Machine-learning estimates, not calculations

A nearest-neighbor pair of substitutional W on the C sublattice and Se at a C site in 3C-SiC (space group F-43m) was studied in surrogate HSE06 (remark: shallow levels aren't counted), where its +4/+3 transition level relative to the CBM (downward) equals 1.28 eV.

Within ML-HSE06, a beryllium atom occupying a hafnium site paired with an Y_Hf substitution in monoclinic HfO2 (remark: shallow levels aren't counted) is found to have a CBM-referenced depth of ε(0/-1) of 4.71 eV.

Within ML-predicted HSE06, a nearest-neighbor pair of an O atom at an interstitial site and a vacancy on the Ga site in β-Ga2O3 (space group C2/m) (remark: shallow levels aren't counted) is found to have a 0/-1 thermodynamic level below the CBM of 2.4 eV.

The Cr interstitial directly beside N substituting for Si in diamond cubic Si (space group Fd-3m) was studied in ML-HSE06 (remark: shallow levels aren't counted), where its +1/0 level below the conduction band minimum equals 0.91 eV.

Zr on Mg's site next to a vacancy of O in MgO (space group Fm-3m) was studied in ML-estimated HSE06 (remark: shallow levels aren't counted), where its transition level below conduction band (+3/+2) equals 4.06 eV.

Within ML-HSE06, a vacancy left by a missing Al atom directly beside the Ni interstitial in θ-Al2O3 (remark: shallow levels aren't counted) is found to have a E_C − ε(+1/0) of 5.46 eV.